Task: estimate the ML-r²SCAN result for Sb4Pb4Se7O7 (space group Imma).
Answer: speed of sound (longitudinal) 3.30 km/s

Task: estimate the ML-r²SCAN result for TaWS₂ (space group No. 59).
Answer: speed of sound (longitudinal) 4.00 km/s